Estimated by a model fitted to DFT

1. film of I4/m Ti₅Te₄(100) on Pnma ZrGe(001): surrogate r²SCAN+rVV10 work of separation 0.93 J/m²